Estimates, from a fitted model

# ML-estimated bulk modulus [GPa]
Mn2FeH6: 79
BaCo2Se4: 41
Ti₄Gd₂Ce₄O₁₉: 170
Au₂WRb₂Se₂Cl₈: 14
Fe₄P₁₂Tm: 150
CoTbSrO₄: 140
Sn₄CuLa: 64
PdMoYbCl₉: 15